Surrogate-model predictions

Formula & Space group & Case & Method & Remark & Result \\
\hline
rhombohedral YOF & No. 166 & $\mathrm{C_{i}}$ migration, neutral charge state & estimated r²SCAN & - & migration barrier 1.61 eV \\
BN & F-43m & Cl on N's site next to a vacancy of N & ML-predicted HSE06 & shallow levels aren't counted & (+1/+2) double donor level above the valence band 2.51 eV \\